Estimates, from a fitted model

# ML-estimated atomic volume [Å³ per atom]; ML-estimated bulk modulus B [GPa]
CoAs2.91P0.09: 17.2 128
ScAgBa2O4: 17.6 89
Li2SnC4S8: 21 14.7
(NH4)2SnBr6: 17.5 12.1
RbInBr4: 37 10.4
SeTeO6: 13.3 41.5
ErTeBrO3: 19.3 45.6
AgPrS2 (P21/c, No. 14): 22 65
ZrMnBaSe4: 28 41.0
BaLa2In2S7: 25 62
C10FeH7N3O5: 11.7 15.7
H4C10ClO (P21/c, No. 14): 10.8 14.8
Sr3Rb2As4O14: 16.3 52
YTi6Sn6: 20 104
Fe2SrNaF9: 13.5 54
Rb2PHO4 (P3112, No. 151): 15.9 31.6